Predictions of a model fitted to DFT for real and hypothetical materials (not simulated directly).

Al3 Ga3 Sc1 Te1 in No. 225, migration of the Te vacancy, path: the easiest
functional: ML-r2SCAN on a learned potential's paths
migration barrier: 1.5 eV

amorphous S86Si8Te6
functional: an ML model of a learned potential
density: 2.2 g/cm³

Cu5 Hf1 in No. 216
functional: ML-r2SCAN meta-GGA
shear modulus: 68 GPa

Ba1 O7 Sr1 Ta2 in No. 71
functional: ML-r2SCAN+rVV10
bulk modulus: 133 GPa

amorphous B63Si37 oxynitride with 59% N
functional: ML-r2SCAN+rVV10
remark: a learned potential made the glass
formation energy: -1.6 eV/atom

Er5Si3/germanium(110) interface
functional: ML-r2SCAN with HSE06 band edges
remark: this method failed a lab check; 4f levels left out
electron barrier: 0.5 eV

YB2C2 in P4/mbm, (111) surface
functional: ML-DFT (PBEsol)
work function: 2.9 eV

BaSrSi2Ag4S8 in I222
functional: ML-r2SCAN and r2SCAN+rVV10
electronic permittivity: 5.8

Cd1 I4 Pb1 in No. 12
functional: ML-r2SCAN+U+rVV10
hole mass: 1.0 m_e

TiS3 in Cmcm, (010) surface, from the bulk band edges
functional: ML-HSE06 hybrid DFT
ionization energy: 5.8 eV

VF3·3H2O in No. 160
functional: ML-HSE06 hybrid DFT
electronic permittivity: 2.2

Be1 S4 Y2(001) surface in No. 8
functional: ML-r2SCAN+rVV10
ionization energy: 6.3 eV

Ru3 Sc2 W1 in No. 65
functional: ML-r2SCAN meta-GGA
formation energy: -0.5 eV/atom

Ru(0001) on SrO-ended SrTiO3(001) (cubic perovskite structure)
functional: ML-r2SCAN+rVV10 with HSE06 band edges
electron barrier: 1.3 eV

Al1 Ni1 Se4 Sn1 in No. 82
functional: ML-r2SCANh
static dielectric constant: 12

Cu1 P2 Se1 in No. 61, Br_Se
functional: ML-DD-RSH-CAM
remark: further charges may be stable
transition level above valence band (0/-1): 0.8 eV